Output of a DFT surrogate (not calculations):

[ML-r2SCAN+U] monoclinic Ni3MnO5 (C2/m), temperature: 300 K: isotopically pure lattice thermal conductivity = 19.3 W/(m K)
[ML-r2SCAN+rVV10] rhombohedral SrY2Te4 (R-3m), temperature: 300 K: isotopically pure lattice thermal conductivity = 3.4 W/(m K)
[ML-r2SCAN+U] Li2MgHfO4 (I-4m2), at 300 K: isotopically pure lattice thermal conductivity = 6.1 W/(m K)
[ML-DFT (r2SCAN)] tetragonal Ag3PTe4 (I-42m), temperature: 300 K: isotopically pure lattice thermal conductivity = 0.42 W/(m K)
[ML-r2SCAN+rVV10] rhombohedral NiHfW3O12 (R-3): mean lattice thermal conductivity with one isotope of each element at 300 K by the Boltzmann equation in r2SCAN = 1.97 W/(m K)
[ML-DFT (r2SCAN)] trigonal stannous metaphosphate (SnP2O6) (P-31m), temperature: 300: mean lattice thermal conductivity with one isotope of each element at 300 K by the Boltzmann equation in r2SCAN = 6.1 W/(m K)
[ML-r2SCAN+U+rVV10] monoclinic CsKBr3 (C2/c), temperature: 300 K: isotopically pure lattice thermal conductivity = 0.313 W/(m K)
[ML-DFT (r2SCAN)] rhombohedral ZrSiO3 (R-3), temperature: 300 K: isotopically pure lattice thermal conductivity = 13.2 W/(m K)
[ML-r2SCAN+rVV10] triclinic SnHgCl2 (P-1): mean lattice thermal conductivity with one isotope of each element at 300 K by the Boltzmann equation in r2SCAN = 0.57 W/(m K)
[ML-DFT (r2SCAN)] cubic BeIn2O4 (Fd-3m), temperature: 300: mean lattice thermal conductivity with one isotope of each element at 300 K by the Boltzmann equation in r2SCAN = 11.7 W/(m K)
[ML-r2SCAN+U] triclinic BaZn2O(PO4)2 (P-1), temperature: 300 K: isotopically pure lattice thermal conductivity = 1.33 W/(m K)
[ML-DFT (r2SCAN)] triclinic Sr3BiO5 (P-1): mean lattice thermal conductivity with one isotope of each element at 300 K by the Boltzmann equation in r2SCAN = 1.72 W/(m K)
[ML-r2SCAN+rVV10] AlSeBr (P63mc), at 300 K: isotopically pure lattice thermal conductivity = 5.7 W/(m K)
[ML-DFT (r2SCAN)] rhombohedral TlAlO3 (R3c), temperature: 300: mean lattice thermal conductivity with one isotope of each element at 300 K by the Boltzmann equation in r2SCAN = 7.1 W/(m K)
[ML-r2SCAN+U] triclinic NiNb2O4(SeO3)2 (P-1), temperature: 300 K: isotopically pure lattice thermal conductivity = 3.4 W/(m K)
[ML-DFT (r2SCAN)] AgZn2InS4 (I-42m): mean lattice thermal conductivity with one isotope of each element at 300 K by the Boltzmann equation in r2SCAN = 4.0 W/(m K)
[ML-DFT (r2SCAN)] monoclinic sodium cobalt diphosphate (Na2CoP2O7) (P21), temperature: 300 K: isotopically pure lattice thermal conductivity = 1.37 W/(m K)
[ML-DFT (r2SCAN)] monoclinic AsBi2O4I (P21/m), temperature: 300 K: isotopically pure lattice thermal conductivity = 1.30 W/(m K)
[ML-DFT (r2SCAN)] monoclinic NiPd2F8 (C2/m), temperature: 300 K: isotopically pure lattice thermal conductivity = 4.1 W/(m K)
[ML-DFT (r2SCAN)] orthorhombic neodymium oxyselenide (Nd2O2Se) (Amm2): mean lattice thermal conductivity with one isotope of each element at 300 K by the Boltzmann equation in r2SCAN = 9.3 W/(m K)
[ML-DFT (r2SCAN)] tetragonal YBiMgSe4 (I-4), temperature: 300 K: isotopically pure lattice thermal conductivity = 0.77 W/(m K)
[ML-DFT (r2SCAN)] K3Cr3TiO8 (R-3m): mean lattice thermal conductivity with one isotope of each element at 300 K by the Boltzmann equation in r2SCAN = 10.4 W/(m K)
[ML-DFT (r2SCAN)] Zn6B2SbAsO6 (Cc), at 300 K: isotopically pure lattice thermal conductivity = 2.24 W/(m K)
[ML-r2SCAN+rVV10] tetragonal BeHgS2 (I-42d), temperature: 300: mean lattice thermal conductivity with one isotope of each element at 300 K by the Boltzmann equation in r2SCAN = 1.79 W/(m K)
[ML-DFT (r2SCAN)] orthorhombic La2WO6 (Pca21), temperature: 300: mean lattice thermal conductivity with one isotope of each element at 300 K by the Boltzmann equation in r2SCAN = 1.73 W/(m K)
[ML-r2SCAN+rVV10] rhombohedral Cs3VPb14Se11O7 (R-3m), temperature: 300: mean lattice thermal conductivity with one isotope of each element at 300 K by the Boltzmann equation in r2SCAN = 0.56 W/(m K)
[ML-r2SCAN+rVV10] Be9P4N2 (P213), at 300 K: isotopically pure lattice thermal conductivity = 9.7 W/(m K)
[ML-r2SCAN+U] GaBiO4·H2O (C2/c), at 300 K: isotopically pure lattice thermal conductivity = 4.9 W/(m K)
[ML-DFT (r2SCAN)] trigonal PPtS2 (P321), temperature: 300 K: isotopically pure lattice thermal conductivity = 9.5 W/(m K)
[ML-r2SCAN+rVV10] monoclinic CaY2ZrS6 (C2/m), temperature: 300 K: isotopically pure lattice thermal conductivity = 4.3 W/(m K)
[ML-DFT (r2SCAN)] monoclinic samarium orthotantalate (SmTaO4) (P2/c), temperature: 300 K: isotopically pure lattice thermal conductivity = 7.5 W/(m K)
[ML-DFT (r2SCAN)] orthorhombic gallium(III) fluoride (GaF3) (Cmcm): mean lattice thermal conductivity with one isotope of each element at 300 K by the Boltzmann equation in r2SCAN = 6.7 W/(m K)